Estimated by a model fitted to DFT

Q: What does ML-predicted HSE06 hybrid DFT give for Ga on W's site next to Se on S's site in 2H-WS2 (P63/mmc)?
A: The complex binding energy (isolated defects minus complex) for neutral defects is 0.06 eV.

Q: What does ML-HSE06 hybrid DFT give for a pair made of the O self-interstitial and a Cr interstitial defect in monoclinic zirconium(IV) oxide?
A: The complex binding energy (isolated defects minus complex) for neutral defects is 3.08 eV.

Task: estimate the estimated HSE06 hybrid DFT result for a pair made of a Si monovacancy and Ba replacing Si in zircon-type hafnium(IV) silicate.
Answer: complex binding energy (isolated defects minus complex) for Ba_Si′′ + V_Si′′′′ -> (Ba_Si–V_Si)′′′′′′ -1.2 eV

Q: What does ML-HSE06 hybrid DFT give for a pair made of a vanadium interstitial defect and Ta replacing Cd in sphalerite-type cadmium(II) telluride?
A: The complex binding energy (isolated defects minus complex) for Ta_Cd^{•} + vanadium_i^{•} -> (Ta_Cd–vanadium_i)^{••} is -0.08 eV.

Q: What does estimated HSE06 hybrid DFT give for a pair made of a Li interstitial defect and In replacing Sn in romarchite (tin(II) oxide)?
A: The complex binding energy (isolated defects minus complex) for In_Sn′ + Li_i^{•} -> (In_Sn–Li_i)^{×} is 0.3 eV.

Q: What does estimated HSE06 hybrid DFT give for a pair made of S replacing O and La replacing Ge in rutile germanium(IV) oxide?
A: The complex binding energy (isolated defects minus complex) for La_Ge^{•} + S_O^{••••} -> (La_Ge–S_O)^{•••••} is 3.09 eV.

Task: estimate the ML-estimated HSE06 hybrid DFT result for a pair made of a H interstitial defect and P replacing Si in α-quartz silicon(IV) oxide (P3_221).
Answer: complex binding energy (isolated defects minus complex) for P_Si^{•} + H_i′ -> (P_Si–H_i)^{×} 2.45 eV

Q: What does ML-predicted HSE06 hybrid DFT give for F on P's site next to interstitial Cu in zinc-blende GaP (F-43m)?
A: The complex binding energy (isolated defects minus complex) for F_P^{••} + Cu_i^{•} -> (F_P–Cu_i)^{•••} is -0.43 eV.

Q: What does ML-estimated HSE06 hybrid DFT give for a pair made of Cd replacing In and Al replacing Ga in InGaZnO4 (indium gallium zinc oxide) (P2/m) (an ordered alloy)?
A: The complex binding energy (isolated defects minus complex) for Al_Ga^{×} + Cd_In^{•} -> (Al_Ga–Cd_In)^{•} is 0.04 eV.

Task: estimate the estimated HSE06 hybrid DFT result for a pair made of Zr replacing B and C replacing N in h-boron nitride.
Answer: complex binding energy (isolated defects minus complex) for neutral defects 3.15 eV

Q: What does surrogate HSE06 hybrid DFT give for O on In's site next to interstitial Be in bixbyite In2O3 (Ia-3)?
A: The complex binding energy (isolated defects minus complex) for neutral defects is 3 eV.

Q: What does surrogate HSE06 hybrid DFT give for Ta on Al's site next to interstitial H in zinc-blende AlAs (F-43m)?
A: The complex binding energy (isolated defects minus complex) for EF = Ev + Eg/2 is 1.23 eV.

Task: estimate the estimated HSE06 hybrid DFT result for a pair made of a H interstitial defect and Cl replacing O in B1 magnesium monoxide.
Answer: complex binding energy (isolated defects minus complex) for Cl_O^{•} + H_i′ -> (Cl_O–H_i)^{×} 0.79 eV

Q: What does ML-HSE06 hybrid DFT give for a pair made of B on a lattice site and Ag on a lattice site in diamond-cubic germanium?
A: The complex binding energy (isolated defects minus complex) for Ag_Ge^{×} + B_Ge′ -> (Ag_Ge–B_Ge)′ is 0.14 eV.

Task: estimate the estimated HSE06 hybrid DFT result for a pair made of an As monovacancy and F replacing As in c-boron monoarsenide.
Answer: complex binding energy (isolated defects minus complex) for F_As^{•} + V_As^{•} -> (F_As–V_As)^{••} 0.53 eV

Task: estimate the ML-HSE06 hybrid DFT result for a pair made of a N interstitial defect and a Hf monovacancy in ordered Hf0.5Zr0.5O2 (Pc) (an ordered alloy).
Answer: complex binding energy (isolated defects minus complex) for Fermi level at the host's own trapped hole's level 2.1 eV

Q: What does ML-estimated HSE06 hybrid DFT give for a pair made of Mg replacing Ti and Ca replacing Ti in tetragonal strontium titanium trioxide (I4/mcm)?
A: The complex binding energy (isolated defects minus complex) for Ca_Ti^{×} + Mg_Ti^{×} + h⁺ -> (Ca_Ti–Mg_Ti)^{•} is 0.73 eV.

Q: What does surrogate HSE06 hybrid DFT give for a pair made of As replacing Ga and Ag replacing Ga in β-gallium sesquioxide (C2/m)?
A: The complex binding energy (isolated defects minus complex) for Ag_Ga′′ + As_Ga^{••} -> (Ag_Ga–As_Ga)^{×} is 1.86 eV.

Task: estimate the ML-estimated HSE06 hybrid DFT result for a pair made of La replacing Si and La replacing Si in β-trisilicon tetranitride.
Answer: complex binding energy (isolated defects minus complex) for neutral defects 0.8 eV

Task: estimate the ML-estimated HSE06 hybrid DFT result for Te on Sb's site next to interstitial Cl in zinc-blende GaSb (F-43m).
Answer: complex binding energy (isolated defects minus complex) for EF = Ev + Eg/2 0.45 eV

Task: estimate the surrogate HSE06 hybrid DFT result for a pair made of S replacing C and Ca replacing Si in 4H-carborundum.
Answer: complex binding energy (isolated defects minus complex) for Ca_Si′ + S_C^{••} -> (Ca_Si–S_C)^{•} 1.84 eV

Task: estimate the ML-predicted HSE06 hybrid DFT result for a pair made of Ca replacing Al and Be replacing Al in α-aluminum(III) oxide (R-3c).
Answer: complex binding energy (isolated defects minus complex) for neutral defects 1.14 eV

Q: What does ML-HSE06 hybrid DFT give for interstitial Cu next to interstitial Li in zinc-blende SiGe (F-43m) (an ordered alloy)?
A: The complex binding energy (isolated defects minus complex) for neutral defects is 0.88 eV.

Q: What does ML-predicted HSE06 hybrid DFT give for a pair made of the O self-interstitial and Y replacing Hf in monoclinic hafnium(IV) oxide (P2_1/c)?
A: The complex binding energy (isolated defects minus complex) for EF = Ev + Eg/2 is -0.07 eV.